two-layer CaC4H2O4(H2O)2 by ML-r2SCAN+rVV10 (remark: this method failed a lab check) -> ideal work of separation 0.461 J/m2
two-layer CuInP2Se6 by ML-r2SCAN+rVV10 (remark: this method failed a lab check) -> ideal work of separation 0.277 J/m2
two-layer HfNI by ML-r2SCAN+rVV10 (remark: this method failed a lab check) -> ideal work of separation 0.277 J/m2
two-layer CoC3NH4I by ML-r2SCAN+rVV10 (remark: this method failed a lab check) -> ideal work of separation 0.231 J/m2